Properties predicted by machine learning (not simulated directly):

Crystal & Space group & Case & Method & Remark & Result \\
\hline
BaSrYSbO$_6$ & Imm2, No. 44 & - & ML-r2SCANh & - & static dielectric constant ε$_0$ 19.1 \\
a-Hf$_{0.58}$Al$_{0.39}$Sn$_{0.03}$O$_x$ & - & - & ML-r2SCAN+rVV10 & a learned potential made the glass & formation energy per atom (E$_{form}$) -3.49 eV per atom \\
Ca$_4$Sc$_2$VAsO$_{12}$ & P-1, No. 2 & - & ML-HSE & - & ion-clamped dielectric constant 4.36 \\
BaSrY$_2$S$_5$ & Pnnm, No. 58 & - & ML-r²SCAN & - & estimated E$_g$ 1.96 eV \\
SnZn$_{15}$ & P-6m2, No. 187 & - & ML-r²SCAN & - & ω$_p$ 7.39 eV \\
Fm-3m CaSe(100) on P-4m2 Si3Ge(110) [diamond structure (100)], fit 4 & - & - & ML-r2SCAN+rVV10 & this method failed a lab check & interface separation energy 0.68 J m-2 \\
LaY3S6 & R-3 & - & ML-r2SCAN+rVV10 & - & m$_h$ 1.59 mₑ \\
V$_{14}$Si$_6$Pd$_6$Pt$_3$Au$_2$ & P2$_1$, No. 4 & - & ML-r²SCAN & - & formation enthalpy -0.49 eV per atom \\
Zn$_4$CsP$_3$ & P4/mmm, no. 123 & - & ML-HSE06 with spin-orbit coupling where it matters, averaged at 300 K, over all directions & - & direction-averaged hole mass from HSE06 0.62 mₑ \\
SnTe (110) [Fm-3m] on a LaAlO$_3$ (110) [Pm-3m] substrate & - & - & ML-r2SCAN+rVV10 with HSE06 band edges & - & VBO (SnTe relative to LaAlO$_3$) 3.50 eV \\
GeB$_3$O$_6$ & P2$_1$/c, No. 14 & (001)-oriented surface, from the bulk band edges & ML-r²SCAN & - & ionization potential (IP) 7.57 eV \\
La$_{10}$SrGa$_9$O$_{30}$ & P-1, No. 2 & - & ML-r²SCAN & - & formation enthalpy -2.97 eV per atom \\
CoLi$_3$Sb$_9$Se$_3$ & P-1, No. 2 & - & ML-r²SCAN & - & isotopically pure average lattice thermal conductivity at room temperature (r2SCAN, BTE) 1.25 W/mK \\
barium divanadate & P-1, No. 2 & titanium-for-vanadium substitution & an ML model of the study of a defect (r2SCAN, against HSE06's band edges) & further charges may be stable & defect formation energy E$_f$ (E$_F$ at midgap, most favorable chemical potentials) 1.18 eV \\
ordered Rb$_{0.5}$K$_{0.5}$Er$_2$TaW$_2$O$_{12}$ & C2, No. 5 & - & ML-PBE0 & - & static dielectric constant ε$_0$ 15.9 \\
RaCa$_3$TiAs$_4$ & P-43n, No. 218 & - & ML-r²SCAN & - & compression modulus 45.4 GPa \\
SrB$_4$N$_5$H & P2$_1$/c, No. 14 & - & ML-r²SCAN & - & formation enthalpy -1.21 eV per atom \\
ZnWO$_4$ (010) (wolframite type)/CuZn (110) interface & - & - & ML-r2SCAN+rVV10 with HSE06 band edges & - & φ$_{Bn}$ 0.66 eV \\
LaGaO3/K0.5Ag0.5Ta0.25Nb0.75O3 on PbHf0.75Sn0.25O3(001) & - & - & an ML model of a dielectric-dependent hybrid+SOC & this method failed a lab check & CBO (K$_{0.5}$Ag$_{0.5}$Ta$_{0.25}$Nb$_{0.75}$O$_3$ relative to LaGaO$_3$) -2.07 eV \\
Pt-terminated PtCoO$_2$ (0001) (delafossite type)/Sn (100) interface & - & - & ML-r2SCAN+rVV10 & this method failed a lab check & work of interfacial separation per unit area 4.07 J m-2 \\
KLaO$_2$ (0001) [R-3m]/InSe (0001) [P-6m2] interface & - & - & ML-r2SCAN+rVV10 & this method failed a lab check & interface separation energy 0.25 J m-2 \\
TlNbN$_2$ & I-42d, No. 122 & (102)-oriented surface & ML-r2SCAN+rVV10 & - & ionization potential (IP) 4.39 eV \\
NaHg$_3$GaS$_5$ & P2$_1$2$_1$2$_1$, No. 19 & - & ML-r2SCAN+rVV10 & - & compression modulus 40.9 GPa \\
elemental rhodium & - & dilute Se dopant & ML-r²SCAN & - & E$_{sol}$ relative to the pure solute element 1.02 eV \\
SrLaSbTe & R3m, No. 160 & zirconium-for-lanthanum substitution & ML-DD-RSH-CAM & further charges may be stable & ε(+/0) − E$_v$ 0.93 eV \\
C$_{12}$H$_{12}$EuNaO$_{12}$ & C222$_1$, No. 20 & - & ML-HSE & - & estimated E$_g$ 2.29 eV \\
BiOF (001) [P4/nmm] on a SrZnO$_2$ (001) [Pnma] substrate & - & - & ML-r2SCAN+rVV10 with HSE06 band edges & - & VBO (BiOF relative to SrZnO$_2$) -0.85 eV \\
CuBa$_2$TeO$_6$(112) surface & I4/m, no. 87 & - & ML-r²SCAN & - & surface energy γ 0.98 J m-2 \\
amorphous SiO2/HfO2 with an oxide layer of 75% Ti and 25% Zr & - & - & ML-r²SCAN & a learned potential made the glass; this method failed a lab check; the HfO2 is largely crystalline & Vth change -0.066 V \\
Ti-terminated TiB$_2$ (0001) (aluminium diboride type)/Cd (0001) interface & - & - & ML-r2SCAN+rVV10 & this method failed a lab check & work of interfacial separation per unit area 3.02 J m-2 \\
LiF (110) (rock salt type)/Cr (110) interface & - & - & ML-r2SCAN+rVV10 with HSE06 band edges & - & φ$_{Bn}$ 5.23 eV \\
LuAg$_2$ & I4/mmm, No. 139 & - & ML-r²SCAN & - & ω$_p$ 4.99 eV \\